Learned estimates of DFT results for possibly hypothetical materials (not simulated directly):

ML-r2SCAN meta-GGA predicts that Al23V3Zn3Cr2Cu3 (No. 99) has an elastic shear modulus of 79 GPa. ML-r2SCAN meta-GGA gives La4Ir7Ge6 (Im-3m) an elastic shear modulus of 78 GPa. ML-r2SCAN+rVV10 gives AgMg2YTe4 (No. 31) an elastic shear modulus of 9.2 GPa. ML-r2SCAN+rVV10 gives CaGa2SnP4Se12 (No. 8) an elastic shear modulus of 12.2 GPa. ML-r2SCAN+rVV10 predicts that Cd6SbPo4S4 (No. 216) has an elastic shear modulus of 9.0 GPa. ML-r2SCAN meta-GGA predicts that Hf12CdSiGe4C6 (No. 174) has an elastic shear modulus of 102 GPa. ML-r2SCAN meta-GGA gives SrLa2Cu6 (P6/mmm) an elastic shear modulus of 17.0 GPa. ML-r2SCAN+rVV10 gives Ca4ZrCu6Si4Pd2 (No. 166) an elastic shear modulus of 43.5 GPa. ML-DFT (PBEsol) predicts that Y2AuAl8 (P1) has an elastic shear modulus of 46.3 GPa. ML-r2SCAN meta-GGA predicts that PtFeB3 (No. 63) has an elastic shear modulus of 95 GPa. ML-r2SCAN+rVV10 gives Mg3Nb3Ag2Te (P21/m) an elastic shear modulus of 33.3 GPa. ML-r2SCAN+rVV10 predicts that KTaW2Te3 (No. 11) has an elastic shear modulus of 20.0 GPa. ML-r2SCAN meta-GGA gives LuBi16Mg7O48 (No. 69) an elastic shear modulus of 72 GPa. ML-r2SCAN meta-GGA gives MgBeAl2Ge2N6 (No. 1) an elastic shear modulus of 120 GPa. ML-r2SCAN+rVV10 gives ruthenium disulfide (RuS2) (No. 205) an elastic shear modulus of 134 GPa. ML-r2SCAN meta-GGA gives Sc4Fe (No. 87) an elastic shear modulus of 28.8 GPa.